Properties predicted by machine learning for possibly hypothetical materials:

crystal & symmetry & case & method & remark & result \\
\hline
Ba2O9TeW2 & No. 2 & fluorine incorporated on the oxygen sublattice & ML-HSE06 hybrid DFT & further charges may be stable & transition level above valence band (0/-1) 3.29 eV \\
a-Te0.7Na0.3O1.55 & - & - & ML-r2SCAN meta-GGA & a learned potential made the glass & static dielectric constant 17.5 \\
SbW on amorphous SiO2 & - & - & ML-r2SCAN meta-GGA & a learned potential made the glass; this method failed a lab check & effective work function 4.40 eV \\
K2Se3Ti & No. 36 & temperature: 300 & ML-r2SCAN+rVV10 & - & mean lattice thermal conductivity with one isotope of each element at 300 K by the Boltzmann equation in r2SCAN 0.63 W/(m K) \\
Te9S & P3121 & (10-10) surface & ML-r2SCAN+rVV10 & - & ionization energy 4.97 eV \\
Sr2PtIrN2 & Pmmm & - & ML-r2SCAN meta-GGA & - & phonon-limited resistivity at 300 K 4.8 μΩ cm \\
CaSnO3/LaInO3, pseudomorphic on BiAlO3(001) & - & - & an ML model of a dielectric-dependent hybrid+SOC & this method failed a lab check & electron barrier from the first layer into the second 0.68 eV \\
C2O6V & No. 15 & - & ML-r2SCAN+U & - & shear modulus 30.3 GPa \\
amorphous Sr50Si47Ti3 oxynitride with 27% N & - & - & an ML model of a learned potential & - & density 3.73 g/cm³ \\
Sc2MgZrO & P4/mmm & (111) surface & ML-RPBE & - & adsorption energy of N by RPBE -2.93 eV \\
CP2Sc5(041) slab & No. 55 & - & ML-r2SCAN+rVV10 & - & work function 3.38 eV \\
MoO3(100) deposited on Ba2In2O5(100) & - & - & ML-r2SCAN+rVV10 & this method failed a lab check & work of separation 0.81 J/m² \\
Sc3Ni3In & Cmcm & - & ML-GGA-PBEsol & - & phonon-limited resistivity at 300 K 48 μΩ cm \\
Sc2SbP & P4/mmm & - & ML-HSE06 hybrid DFT & - & predicted band gap 0.00 eV \\
Cu3MoSe4 & No. 215 & - & ML-r2SCAN+rVV10 & - & formation energy -0.32 eV per atom \\
FeSiZr(201) slab & No. 62 & - & ML-r2SCAN meta-GGA & - & work function 3.91 eV \\